Machine-learning estimates, not calculations

At the surrogate r2SCAN+rVV10 level, Fd-3m LiZn(111) on P-6m2 ZrTe(11-20) shows a work of separation W_sep of 1.2 J m-2.
According to surrogate r2SCAN+rVV10, Ce(111) in contact with Y2Si2O7(110) (remark: this method failed a lab check: a work of adhesion's change between two substrates) has a work of separation W_sep of 1.3 J m-2.
At the surrogate r2SCAN+rVV10 level, hexagonal Y5Ge3(10-10) on a monoclinic NbSe3(001) substrate shows a work of separation W_sep of 2.4 J m-2.
At the surrogate r2SCAN+rVV10 level, Ir(111) in contact with HfSi2(101) (remark: this method has passed no lab check, and failed one on pairs that react) shows a work of separation W_sep of 4.2 J m-2.
According to surrogate r2SCAN+rVV10, trigonal La2O3(0001) on a rhombohedral NdAlO3(0001) substrate has a work of separation W_sep of 1.5 J m-2.
At the surrogate r2SCAN+rVV10 level, hexagonal Nb2AlC(0001) on a trigonal SiO2(10-10) substrate (remark: this method failed a lab check: work of separation) shows a work of separation W_sep of 3.5 J m-2.
According to surrogate r2SCAN+rVV10, cubic TaC(100) on a hexagonal PrBr3(11-20) substrate (remark: this method failed a lab check: work of separation) has a work of separation W_sep of 0.4 J m-2.
According to surrogate r2SCAN+rVV10, rhombohedral PdCoO2(01-12) on a cubic Li2S(110) substrate (remark: this method failed a lab check: work of separation) has a work of separation W_sep of 0.9 J m-2.
At the surrogate r2SCAN+rVV10 level, trigonal Ti6O(10-10) on a tetragonal Hf2Ge(112) substrate shows a work of separation W_sep of 4.2 J m-2.
At the surrogate r2SCAN+rVV10 level, hexagonal Ti3Se4(11-20) on a hexagonal Nb3Se4(11-20) substrate shows a work of separation W_sep of 1.7 J m-2.
According to surrogate r2SCAN+rVV10, orthorhombic TiGe2(010) on a CsCl-type HoRh(110) substrate has a work of separation W_sep of 2.6 J m-2.
According to surrogate r2SCAN+rVV10, Ru(0001) on Bi2O3(−101) (bismite structure) (remark: this method failed a lab check: a work of adhesion's change between two substrates) has a work of separation W_sep of 1.4 J m-2.
According to surrogate r2SCAN+rVV10, Ag(111) on NaTaO3(010) (orthorhombic perovskite structure) (remark: this method failed a lab check: a work of adhesion's change between two substrates) has a work of separation W_sep of 0.5 J m-2.
At the surrogate r2SCAN+rVV10 level, bcc Cs(111) on a δ-TaNi3(001) substrate shows a work of separation W_sep of 1 J m-2.
According to surrogate r2SCAN+rVV10, TiN(001) in contact with VN(110) (remark: this method has passed no lab check, and failed one on pairs that react) has a work of separation W_sep of 2.4 J m-2.
At the surrogate r2SCAN+rVV10 level, tetragonal Mo2N(001) on an orthorhombic Sr2Ge(001) substrate (remark: this method failed a lab check: work of separation) shows a work of separation W_sep of 1.6 J m-2.